Estimates for ideal, clean interfaces

When Fm-3m Cu(110) on P2/c GdTaO4(11-1) is calculated with estimated r²SCAN+rVV10 (remark: this method failed a lab check: work of separation), the work of separation is 0.9 J/m^2.
When cubic SrTe(100) on top of B1 CdO(100) is calculated with estimated r²SCAN+rVV10, the work of separation is 0.8 J/m^2.
When tetragonal Ta2Si(101) on top of cubic TaC(100) is calculated with estimated r²SCAN+rVV10, the work of separation is 3.4 J/m^2.
We ran estimated r²SCAN+rVV10 on MgCu2-type YNi2(111) on top of cubic ZnTe(111)A (remark: this method failed a lab check: work of separation) and found that its work of separation is 2.3 J/m^2.
When P4/nmm LaOBr(001) on Fd-3m ZnAl2O4(110) is calculated with estimated r²SCAN+rVV10, the work of separation is 0.6 J/m^2.
We ran estimated r²SCAN+rVV10 on P-4m2 InGaSb2(100) [zincblende (110)] on R-3m AgInO2(01-12) and found that its work of separation is 0.7 J/m^2.
We ran estimated r²SCAN+rVV10 on α-Ga(111) on top of CsCl-type ErMg(110) and found that its work of separation is 2.4 J/m^2.
We ran estimated r²SCAN+rVV10 on CsCl-type HoRh(111) on top of tetragonal AlInAs2(001) [zincblende (100)] (remark: this method failed a lab check: work of separation) and found that its work of separation is 2.5 J/m^2.
We ran estimated r²SCAN+rVV10 on hexagonal MoC(10-10) on top of rhombohedral RbLuSe2(11-20) (remark: this method failed a lab check: work of separation) and found that its work of separation is 1 J/m^2.
We ran estimated r²SCAN+rVV10 on tetragonal Nb3Si2(110) on top of trigonal Ti3O(10-10) and found that its work of separation is 4 J/m^2.
We ran estimated r²SCAN+rVV10 on hexagonal BeO(10-10) on top of cubic Mg2Si(110) and found that its work of separation is 1.3 J/m^2.
When rhombohedral ZnSnF6(01-12) on top of orthorhombic TlF(100) is calculated with estimated r²SCAN+rVV10, the work of separation is 0.3 J/m^2.